The (121) surface of YCu2Al5 in Immm was studied in ML-RPBE, where its CH3 adsorption energy (RPBE) equals 0.60 eV.

Interstitial O in Ra3Mo2WO12 in Cmc21 was studied in ML-r2SCAN with HSE06 band edges (remark: further charges may be stable), where its trap level E_t − E_v (0/+1) equals 1.49 eV.

Mg3SrBa2Si6P12 in No. 82 (temperature: 300) was studied in ML-DFT-r2SCAN, where its isotope-pure κ_ph at T = 300 K, averaged over directions (BTE, r2SCAN) equals 1.86 W/(m·K).

Within ML-r2SCAN+rVV10, bilayer (IN)2SN4 (remark: this method failed a lab check) is found to have a work of adhesion of 0.234 J m-2.

Bi(0001) on MoN-ended MoN(11−20) (δ-MoN structure) was studied in ML-r2SCAN+rVV10 (remark: this method failed a lab check), where its interfacial work of separation equals 1.26 J m-2.

Within ML-DFT-r2SCAN, Sn2VTaSb2 in No. 99 is found to have a heat of formation of -0.07 eV/atom.

Within ML-r2SCAN+rVV10, AlHfNbOxNy glass (Al:Hf:Nb = 73:18:9, O:N = 93:7) (remark: a learned potential made the glass) is found to have a mass density (ρ) of 4.86 g/cc.

RbAlF4(001) [P4/mbm] with an Al(100) [Fm-3m] overlayer was studied in ML-r2SCAN+rVV10 with HSE06 band edges (remark: this method failed a lab check), where its n-type barrier height equals 5.44 eV.